Surrogate-model predictions

InGaZnO<sub>4</sub> in P2/m, Ge incorporated on the Zn sublattice adjacent to Si incorporated on the O sublattice (Ge<sub>Zn</sub>–Si<sub>O</sub>), ordered mixed crystal | ML-estimated hybrid DFT (HSE06) (remark: shallow levels aren't counted) | trap level E<sub>t</sub> − E<sub>v</sub> (+6/+4) 0.98 eV
α-Al<sub>2</sub>O<sub>3</sub> in R-3c, W incorporated on the Al sublattice adjacent to N at an interstitial site (W<sub>Al</sub>–N<sub>i</sub>) | ML-estimated hybrid DFT (HSE06) | pair binding energy (energy cost of separating the pair) for W<sub>Al</sub> (q = -2) + N<sub>i</sub> (q = -1) -> (W<sub>Al</sub>–N<sub>i</sub>) (q = -3) 0.05 eV
tetragonal SrTiO3 in I4/mcm, Na on Ti's site next to interstitial Cu | estimated hybrid DFT (HSE06) | pair binding energy (energy cost of separating the pair) for neutral defects 3.96 eV
MgO, Fe incorporated on the Mg sublattice adjacent to Ga incorporated on the Mg sublattice (Fe<sub>Mg</sub>–Ga<sub>Mg</sub>) | ML-predicted hybrid DFT (HSE06) | pair binding energy (energy cost of separating the pair) for Fe<sub>Mg</sub> (q = +2) + Ga<sub>Mg</sub> (q = +1) -> (Fe<sub>Mg</sub>–Ga<sub>Mg</sub>) (q = +3) -0.76 eV
monoclinic Ga<sub>2</sub>O<sub>3</sub>, Cl at an interstitial site adjacent to K at an interstitial site (Cl<sub>i</sub>–K<sub>i</sub>) | estimated hybrid DFT (HSE06) | pair binding energy (energy cost of separating the pair) for Cl<sub>i</sub> (q = -1) + K<sub>i</sub> (q = +1) -> (Cl<sub>i</sub>–K<sub>i</sub>) (q = 0) 0.8 eV
4H-SiC, Co incorporated on the C sublattice adjacent to K at an interstitial site (Co<sub>C</sub>–K<sub>i</sub>) | estimated hybrid DFT (HSE06) | pair binding energy (energy cost of separating the pair) for E<sub>F</sub> at the VBM -0.81 eV
GaSb, Ba–vacancy pair moving on the Ga sublattice, 2- charge state | estimated DFT (r2SCAN) | migration barrier 2.14 eV
bixbyite In<sub>2</sub>O<sub>3</sub>, Fe incorporated on the In sublattice adjacent to Sn incorporated on the In sublattice (Fe<sub>In</sub>–Sn<sub>In</sub>) | estimated hybrid DFT (HSE06) | pair binding energy (energy cost of separating the pair) for Fe<sub>In</sub> (q = 0) + Sn<sub>In</sub> (q = +1) -> (Fe<sub>In</sub>–Sn<sub>In</sub>) (q = +1) 0.01 eV
AlN, P incorporated on the Al sublattice adjacent to P incorporated on the N sublattice (P<sub>Al</sub>–P<sub>N</sub>) | ML-predicted hybrid DFT (HSE06) | pair binding energy (energy cost of separating the pair) for neutral defects 1.29 eV
hexagonal La<sub>2</sub>O<sub>3</sub>, Ba incorporated on the La sublattice adjacent to Cl at an interstitial site (Ba<sub>La</sub>–Cl<sub>i</sub>) | surrogate hybrid DFT (HSE06) | pair binding energy (energy cost of separating the pair) for neutral defects 2.37 eV
HfZrO<sub>4</sub> in Pc, Na incorporated on the Zr sublattice adjacent to a Hf vacancy (Na<sub>Zr</sub>–V<sub>Hf</sub>), ordered mixed crystal | ML-predicted hybrid DFT (HSE06) (remark: shallow levels aren't counted) | trap level E<sub>t</sub> − E<sub>v</sub> (−3/−4) 2.21 eV
zinc-blende SiGe in F-43m, S incorporated on the Ge sublattice adjacent to Se incorporated on the Ge sublattice (S<sub>Ge</sub>–Se<sub>Ge</sub>), ordered mixed crystal | ML-hybrid DFT (HSE06) | pair binding energy (energy cost of separating the pair) for S<sub>Ge</sub> (q = 0) + Se<sub>Ge</sub> (q = 0) -> (S<sub>Ge</sub>–Se<sub>Ge</sub>) (q = 0) 0.84 eV
ferroelectric orthorhombic HfO<sub>2</sub>, P incorporated on the Hf sublattice adjacent to Be at an interstitial site (P<sub>Hf</sub>–Be<sub>i</sub>) | ML-predicted hybrid DFT (HSE06) | pair binding energy (energy cost of separating the pair) for P<sub>Hf</sub> (q = +1) + Be<sub>i</sub> (q = +2) -> (P<sub>Hf</sub>–Be<sub>i</sub>) (q = +3) 0.69 eV
ZnTe, interstitial Zr (Zr<sub>i</sub>) diffusion, 2+ charge state | estimated DFT (r2SCAN) | migration barrier 1.45 eV
monoclinic ZrO<sub>2</sub>, interstitial As (As<sub>i</sub>) diffusion, 3+ charge state | estimated DFT (r2SCAN) | migration barrier 2.6 eV
garnet Y<sub>3</sub>Al<sub>5</sub>O<sub>12</sub>, interstitial Sb (Sb<sub>i</sub>) diffusion, 3+ charge state | estimated DFT (r2SCAN) | migration barrier 1.32 eV
cubic Sc<sub>2</sub>O<sub>3</sub>, H at an interstitial site adjacent to Mn at an interstitial site (H<sub>i</sub>–Mn<sub>i</sub>) | estimated hybrid DFT (HSE06) (remark: shallow levels aren't counted) | trap depth E<sub>c</sub> − E<sub>t</sub> (+5/+4) 5.01 eV
cubic BN, Ge incorporated on the B sublattice adjacent to K incorporated on the B sublattice (Ge<sub>B</sub>–K<sub>B</sub>) | ML-estimated hybrid DFT (HSE06) | pair binding energy (energy cost of separating the pair) for Ge<sub>B</sub> (q = +1) + K<sub>B</sub> (q = 0) -> (Ge<sub>B</sub>–K<sub>B</sub>) (q = +1) 0.64 eV
GaN, F incorporated on the N sublattice adjacent to a Ga interstitial (F<sub>N</sub>–Ga<sub>i</sub>) | ML-estimated hybrid DFT (HSE06) (remark: shallow levels aren't counted) | trap level E<sub>t</sub> − E<sub>v</sub> (+5/+3) 0.61 eV
zinc-blende GaAs in F-43m, C on As's site next to Ge on Ga's site | ML-hybrid DFT (HSE06) | pair binding energy (energy cost of separating the pair) for neutral defects 1.69 eV
molybdenite (MoS<sub>2</sub>) in P6<sub>3</sub>/mmc, Fe incorporated on the Mo sublattice adjacent to O at an interstitial site (Fe<sub>Mo</sub>–O<sub>i</sub>) | surrogate hybrid DFT (HSE06) | pair binding energy (energy cost of separating the pair) for Fe<sub>Mo</sub> (q = 0) + O<sub>i</sub> (q = 0) -> (Fe<sub>Mo</sub>–O<sub>i</sub>) (q = 0) 0.05 eV
rhombohedral LaAlO3 in R-3c, Li on Al's site next to interstitial La | ML-hybrid DFT (HSE06) | pair binding energy (energy cost of separating the pair) for Li<sub>Al</sub> (q = -1) + La<sub>i</sub> (q = +3) -> (Li<sub>Al</sub>–La<sub>i</sub>) (q = +2) 1.68 eV
Si, substitutional Te atom adjacent to vanadium at an interstitial site | ML-hybrid DFT (HSE06) | pair binding energy (energy cost of separating the pair) for Te<sub>Si</sub> (q = 0) + vanadium<sub>i</sub> (q = 0) -> (Te<sub>Si</sub>–vanadium<sub>i</sub>) (q = 0) 0.98 eV
ZnO, Ga incorporated on the O sublattice adjacent to Mn at an interstitial site (Ga<sub>O</sub>–Mn<sub>i</sub>) | ML-predicted hybrid DFT (HSE06) | pair binding energy (energy cost of separating the pair) for Ga<sub>O</sub> (q = -1) + Mn<sub>i</sub> (q = +2) -> (Ga<sub>O</sub>–Mn<sub>i</sub>) (q = +1) 2.07 eV
2H-WSe<sub>2</sub> in P6<sub>3</sub>/mmc, Hf incorporated on the W sublattice adjacent to P incorporated on the Se sublattice (Hf<sub>W</sub>–P<sub>Se</sub>) | ML-estimated hybrid DFT (HSE06) | pair binding energy (energy cost of separating the pair) for neutral defects 0.27 eV
zinc-blende ZnSe in F-43m, Al on Zn's site next to Sc on Zn's site | ML-estimated hybrid DFT (HSE06) | pair binding energy (energy cost of separating the pair) for Al<sub>Zn</sub> (q = +1) + Sc<sub>Zn</sub> (q = +1) -> (Al<sub>Zn</sub>–Sc<sub>Zn</sub>) (q = +2) -0.28 eV
hexagonal GeO<sub>2</sub>, Al incorporated on the Ge sublattice adjacent to Fe incorporated on the Ge sublattice (Al<sub>Ge</sub>–Fe<sub>Ge</sub>) | ML-hybrid DFT (HSE06) | pair binding energy (energy cost of separating the pair) for Al<sub>Ge</sub> (q = 0) + Fe<sub>Ge</sub> (q = +1) -> (Al<sub>Ge</sub>–Fe<sub>Ge</sub>) (q = +1) 0.73 eV
fluorite-type NiSi<sub>2</sub>, Pd–vacancy pair moving on the Si sublattice | ML-predicted DFT (r2SCAN) | migration barrier 1.69 eV
diamond (C), substitutional B atom adjacent to a substitutional Si atom (B<sub>C</sub>–Si<sub>C</sub>) | surrogate hybrid DFT (HSE06) | pair binding energy (energy cost of separating the pair) for B<sub>C</sub> (q = -1) + Si<sub>C</sub> (q = 0) + 2 h⁺ -> (B<sub>C</sub>–Si<sub>C</sub>) (q = +1) 0.58 eV
zinc-blende ZnS in F-43m, I on S's site next to interstitial Na | estimated hybrid DFT (HSE06) | pair binding energy (energy cost of separating the pair) for neutral defects 0.9 eV
2H-WS<sub>2</sub>, Cd incorporated on the W sublattice adjacent to Cr at an interstitial site (Cd<sub>W</sub>–Cr<sub>i</sub>) | ML-predicted hybrid DFT (HSE06) (remark: shallow levels aren't counted) | trap level E<sub>t</sub> − E<sub>v</sub> (−1/−2) 1.4 eV
GaP, Hf incorporated on the Ga sublattice adjacent to Hf incorporated on the Ga sublattice (Hf<sub>Ga</sub>–Hf<sub>Ga</sub>) | surrogate hybrid DFT (HSE06) | pair binding energy (energy cost of separating the pair) for Hf<sub>Ga</sub> (q = +1) + Hf<sub>Ga</sub> (q = +1) -> (Hf<sub>Ga</sub>–Hf<sub>Ga</sub>) (q = +2) -0.29 eV